README: all listed values are machine-learned estimates of what the stated method would give and should not be cited as calculations or measurements. Some random noise has been added.

The film-substrate work of separation (including relaxation, with the impurity remaining on the surface where it is more stable) for Al(111) on TaB(111) (CrB structure) with 4.3 atoms of P per square nanometre trapped beneath the film (remark: not checked against measurements), according to ML-predicted r2SCAN, is 1.3 J/m².
For Cr(110) deposited over 1.3e15 B atoms per square centimetre on YOF(0001) (rhombohedral oxyfluoride structure) (remark: this method failed a lab check: a work of adhesion's change between two substrates), we find the ML-predicted r2SCAN+rVV10 film-substrate work of separation (including relaxation, with the impurity remaining on the surface where it is more stable) to be 0.4 J/m².
Method: ML-predicted r2SCAN; property: relaxed separation energy per unit area; structure: an overlayer of Ir(001) on LaAlO3(11-20) (rhombohedral perovskite structure) with O at an areal density of 3.3 nm^-2 at the buried interface (remark: not checked against measurements); value: 1.7 J/m2.
Turning to the Au(111)/rock salt-type VC(001) boundary decorated with C at 8.2 atoms per nm² (remark: not checked against measurements), the ML-predicted r2SCAN work of separation amounts to 0.1 J/m².
Here the interfacial work of separation for SnO2(110) (rutile structure) coated with Pt(111), with 0.10 ML of Cr at the boundary (remark: this method failed a lab check: a work of adhesion's change between two substrates) is given by ML-predicted r2SCAN+rVV10 as 1.9 J/m2.
In the case of a film of CuAu(101) on MoO2(-101) (tugarinovite structure) with H at a coverage of 0.62 ML at the interface (remark: not checked against measurements), the film-substrate work of separation (including relaxation, with the impurity remaining on the surface where it is more stable) from ML-predicted r2SCAN is about 0.2 J/m².
The ML-predicted r2SCAN+rVV10 prediction for the impurity-modified work of separation of the Cu(111)/ZrN(110) (rock salt structure) interface with 6.8 atoms/nm² of O (remark: this method has passed no lab check, and failed one on pairs that react) is 0.8 J/m2.
Within the ML-predicted r2SCAN approximation, the relaxed work of separation for Ir(111) on baddeleyite-type HfO2(111) with a sheet density of 1.1e15 Zr atoms per cm² between them (remark: not checked against measurements) takes the value 1.7 J/m².
Entry for Ru(0001) on LaAlO3(10-10) (rhombohedral perovskite structure) with S at 0.62 monolayer coverage where the two meet (remark: this method failed a lab check: a work of adhesion's change between two substrates): ML-predicted r2SCAN+rVV10 relaxed separation energy per unit area = 0.5 J/m2.
The ML-predicted r2SCAN+rVV10 number for the relaxed work of separation (cost per unit area of detaching the film, with the impurity on the more favourable face) of Pb(111) on MoSi2(001) (molybdenum disilicide structure) with Mg impurities at 1.1e15 cm⁻² trapped beneath the film (remark: this method has passed no lab check, and failed one on pairs that react) is 1.7 J/m².
If you need the relaxed work of adhesion for the Ag(001)/Sr-ended orthorhombic perovskite-type SrHfO3(010) interface with 7.5e14 Cl atoms per square centimetre (remark: not checked against measurements), ML-predicted r2SCAN gives 0.6 J/m2.
Checked the ML-predicted r2SCAN relaxed work of separation for the Os(0001)/TiO2(100) (rutile structure) interface with H at an areal density of 5.9 nm^-2 (remark: not checked against measurements) and got about 0.54 J/m².
When the W(110)/tungsten carbide-type TaN(10-10) stack with Cr at 0.75 monolayer coverage between the layers (remark: this method has passed no lab check, and failed one on pairs that react) is treated with ML-predicted r2SCAN+rVV10, the relaxed film-substrate work of separation is 4.02 J/m².
ML-predicted r2SCAN work of separation for an interface holding 6.9 F atoms per square nanometre between CuPd(110) and anti-anatase-type Mo2N(001) (remark: not checked against measurements): about 1.13 J/m².
The ML-predicted r2SCAN film-substrate work of separation (including relaxation, with the impurity remaining on the surface where it is more stable) for Al(111) in contact with rock salt-type HfC(110) across an interface containing Cl at 12.1 atoms per nm² (remark: not checked against measurements) is 1.0 J/m².
We report the ML-predicted r2SCAN+rVV10 impurity-modified work of separation for In(101) deposited over H at a coverage of 0.88 ML on Sr-ended SrMoO3(001) (cubic perovskite structure) (remark: this method has passed no lab check, and failed one on pairs that react) as about 0.7 J/m2.
For the impurity-modified work of separation for Al(111)/rhombohedral trifluoride-type AlF3(01-12) with 0.45 ML of F between film and substrate (remark: this method failed a lab check: a work of adhesion's change between two substrates), the ML-predicted r2SCAN+rVV10 value is 1.3 J/m².
The table lists the ML-predicted r2SCAN+rVV10 relaxed work of separation (impurity left on the energetically preferred surface) for Rh(001) bonded to fluorite-type CaF2(111) with Si at 4.9 atoms per nm² in between (remark: this method failed a lab check: a work of adhesion's change between two substrates) as 0.50 J/m².
